Rough figures, taken from calculations and perturbed at random.

If you need the (0/-) CTL below the CBM for a substitutional lithium impurity at the gallium site next to a substitutional beryllium impurity at the gallium site (Li_Ga–Be_Ga) in β-Ga2O3 (C2/m), approximate HSE06 gives about 3.36 eV.
Evaluating the work of separation for the interface between Mo(110) and NaCl(110) (remark: this method failed a lab check: a work of adhesion's change between two substrates) with approximate r²SCAN+rVV10 gives about 0.9 J m⁻².
According to approximate r²SCAN+rVV10, the unrelaxed work of separation W_sep for the ZrSiSe–1L SnS2 interface equals about 0.1 J m⁻².
When interstitial cobalt (Co_i) diffusion in zinc blende BN (F-43m, q=0, unpaired electrons: 1) is treated with approximate r2SCAN, the migration energy (Em) for three-dimensional transport is about 0.24 eV.
The approximate r²SCAN+rVV10 with HSE06 band edges data give the CBM of the film relative to the substrate for a BaMoO4(001) (I41/a)/AlP(100) (F-43m) junction as -1.43 eV.
With approximate HSE06, the energy of partitioning from GaN into In0.25Ga0.75N for beryllium sitting on gallium or indium sites where the In0.25Ga0.75N layer meets the underlying GaN(0001) (2.85×10¹⁴ cm⁻²) is about -0.32 eV.
Approximate HSE06 puts the VBM of GaP relative to Si for the interface of GaP grown on (001) silicon at about -0.78 eV.
Entry for the YInO3/LaGaxSc1−xO3 (x = 0.75) heterojunction (substrate: YInO3(001)): approximate dielectric-dependent hybrid + spin-orbit coupling VBM of the first layer relative to the second layer = 0.04 eV.
The approximate r2SCAN bulk-to-interface segregation energy ΔE_seg (Si0.5Ge0.5 bulk reference) for H as an interstitial at the interface of Si0.5Ge0.5 on Si(110) (0.6×10¹⁴ per cm²) (remark: the alloy is an ordered stand-in) is 0.05 eV.
What does approximate r2SCAN give for the ΔG_seg at grain boundaries of Tc in hcp Co at 400 K? about -0.36 eV.
